Estimates, from a fitted model

Each compound, then its ML-estimated melting point [kelvin]
RbSn4: 660
Eu2Fe17 (R-3m): 1500
Si4Ir5: 1800
TeI2: 540
Ti3Ni: 1400
TiTc2: 2200
Cs2Nd4O7: 2000
Ti2Ba: 1200
Pr26Mn3In9Ni3Ru8: 1000
F2: 78
ScBr: 1400
CaFe13: 1500
FCl: 180
CaN: 1500
Ba5OGa3: 1000
K3WN3: 1100